Estimates, from a fitted model

For each compound: ML-estimated heat conductivity [W/(cm K)]; ML-estimated Young modulus [gigapascals]; ML-estimated hardness [GPa]
K$_3$La$_{0.95}$Ce$_{0.05}$P$_2$O$_8$ = 0.0181 75 3.44
Tl$_3$KSe$_2$ = 0.0055 22.8 0.52
Zn$_6$Sb$_5$As = 0.0232 82 2.95
Ca3O2 = 0.095 70 3.79
osmium trichloride (OsCl$_3$) = 0.0277 30.4 2.24
Mg$_2$Ge$_{0.1}$Si$_{0.9}$ = 0.0471 107 5.3
Ge2AgBr5 = 0.00480 20.1 0.79
In$_3$Ca$_3$N$_5$ = 0.073 153 7.0